* Na(110)/rhenium diboride-type ReB2(11−20) interface: ML-r2SCAN+rVV10 (remark: this method failed a lab check) interfacial cleavage energy 1.77 J m⁻²
* Ta3Pd/a-SiO2 interface: ML-r²SCAN (remark: a learned potential made the glass; this method failed a lab check) effective work function 4.16 eV
* film of cubic BeSe(110) on trigonal BaMg2P2(0001), lattice match 2: ML-r2SCAN+rVV10 with HSE06 band edges hole barrier from BeSe into BaMg2P2 -1.03 eV
* IrPd3In8 (Pbcm, no. 57): ML-r²SCAN electrical resistivity at 300 K 14.3 μΩ·cm
* Bi2SeS2 (P4/nmm, no. 129), vacant selenium site: ML-DD-RSH-CAM (remark: further charges may be stable) (+/0) level relative to the valence band maximum 1.00 eV
* amorphous Si50P40Ti10 oxide: ML-r²SCAN (remark: a learned potential made the glass) static dielectric constant 5.16
* C12H13CsO9 (P-1, no. 2): ML-r2SCAN+rVV10 effective mass (holes) 14.1 mₑ
* amorphous (HfO2)0.788(Nb2O5)0.17(La2O3)0.042: ML-r²SCAN (remark: a learned potential made the glass) static dielectric constant 20.6
* 1T-TaS2 contact to 1L-MoSe2: ML-r2SCAN+rVV10 energy per unit area to separate the interface into unrelaxed slabs 0.34 J m⁻²
* NaAgSe2 (C2/m, no. 12): ML-r2SCAN+rVV10 shear modulus of elasticity 14.0 GPa
* V(110)/In2O3(110) (bixbyite type) interface: ML-r2SCAN+rVV10 (remark: this method failed a lab check) interfacial cleavage energy 3.72 J m⁻²
* Zr4CoMo2Ru (Imma, no. 74), (010) surface: ML-r²SCAN WF 4.14 eV
* SrAl4Se7 (Pc, no. 7), at 300 K: ML-r2SCAN+rVV10 k_L (no isotope scattering) 0.51 W/(m·K)
* Sc2IrAuC (P4/mmm), (103) surface: ML-r²SCAN E_ads(H) from r2SCAN -0.79 eV
* Cs2LiRhCl6 (P6_3cm, no. 185): ML-HSE high-frequency dielectric constant 3.04
* InMnIr6 (P4/mmm, no. 123): ML-r²SCAN B_0 280 GPa